Learned estimates of DFT results for possibly hypothetical materials (not simulated directly)

PuUKO6 in Imma was studied in ML-r2SCAN meta-GGA, where its effective mass of electrons equals 9.6 mₑ.
ML SnSe2 on an Ag(110) electrode was studied in ML-r2SCAN+rVV10 with HSE06 band edges (remark: this method failed a lab check), where its Ec − EF at the interface equals 0.02 eV.